Neural-network predictions for known or invented materials (not calculations).

formula, space group, functional, elastic constant (C66) [GPa]
triclinic Bi₃Cu₂Li₂SbS₈, "P1̄, triclinic", ML-r2SCAN meta-GGA, 24
monoclinic Ca₃GeSeS₃, "Cm, monoclinic", ML-r2SCAN+rVV10, 28
triclinic BaH₁₅C₁₁F₂, "P1̄, triclinic", ML-r2SCAN+rVV10, 8
tetragonal CaLa₂FeSn₂BRu₄, "P4/mmm, tetragonal", ML-r2SCAN meta-GGA, 57
tetragonal AlNi₂ScBi, "I4̄m2, tetragonal", ML-r2SCAN meta-GGA, 53
monoclinic CuZnTi₂YSm, "Pm, monoclinic", ML-r2SCAN meta-GGA, 42
monoclinic AlMn₃Zr₂, "Cc, monoclinic", ML-r2SCAN meta-GGA, 74
tetragonal Hf₃TaSi₄, "I4/mmm, tetragonal", ML-r2SCAN meta-GGA, 115